Compound & Space group & Case & Method & Result \\
\hline
triclinic Ca$_{16}$Zr$_{9}$Ta$_{7}$O$_{41}$N$_{7}$ & P1 & 300 K & ML-DFT (r2SCAN) & isotope-pure lattice thermal conductivity (LTC) 3 W/(m K) \\
Ca3Te2Se & P3m1 & at 300 K & ML-r²SCAN+rVV10 & isotope-pure lattice thermal conductivity (LTC) 2.3 W/(m K) \\
monoclinic ErMg$_{3}$NiSb$_{3}$Au$_{4}$S$_{16}$ & Cm & temperature: 300 & ML-DFT (r2SCAN) & Tr(κ$_{L}$)/3 of the isotopically pure material at room temperature (BTE, r2SCAN functional) 0.8 W/(m K) \\
orthorhombic IrAsS & Pbca & 300 K & ML-DFT (r2SCAN) & isotope-pure lattice thermal conductivity (LTC) 31 W/(m K) \\
Ni2MnGeO6 & R-3 & at 300 K & ML-r²SCAN+U & isotope-pure lattice thermal conductivity (LTC) 20 W/(m K) \\
orthorhombic MgInSP & Pca2$_{1}$ & - & ML-DFT (r2SCAN) & Tr(κ$_{L}$)/3 of the isotopically pure material at room temperature (BTE, r2SCAN functional) 14 W/(m K) \\
monoclinic YScTeO$_{5}$ & C2/c & temperature: 300 & ML-DFT (r2SCAN) & Tr(κ$_{L}$)/3 of the isotopically pure material at room temperature (BTE, r2SCAN functional) 4 W/(m K) \\
CaSiAs2S6 & P-1 & at 300 K & ML-DFT (r2SCAN) & isotope-pure lattice thermal conductivity (LTC) 1.0 W/(m K) \\
orthorhombic TeGaSeS & I2$_{1}$2$_{1}$2$_{1}$ & 300 K & ML-DFT (r2SCAN) & isotope-pure lattice thermal conductivity (LTC) 1.5 W/(m K) \\
triclinic Tc$_{2}$Si$_{4}$O$_{7}$(PO$_{4}$)$_{4}$ & P$\bar{1}$ & 300 K & ML-r²SCAN+U & isotope-pure lattice thermal conductivity (LTC) 2.1 W/(m K) \\
trigonal La$_{2}$Y$_{2}$Hf$_{3}$O$_{12}$ & P3m1 & - & ML-DFT (r2SCAN) & Tr(κ$_{L}$)/3 of the isotopically pure material at room temperature (BTE, r2SCAN functional) 2.2 W/(m K) \\
triclinic CdBiO(AsO$_{4}$) & P$\bar{1}$ & 300 K & ML-DFT (r2SCAN) & isotope-pure lattice thermal conductivity (LTC) 2.5 W/(m K) \\